Estimated by a model fitted to DFT

Within estimated r²SCAN+rVV10, scandium monoselenide (100) [Fm3̄m] on molybdenum disilicide (001) [I4/mmm] is found to have an ideal work of separation of 1.9 J m-2.

Within estimated r²SCAN+rVV10, magnesium silicon arsenide (101) [I4̄2d] on zinc aluminum telluride (100) [I4̄] is found to have an ideal work of separation of 0.6 J m-2.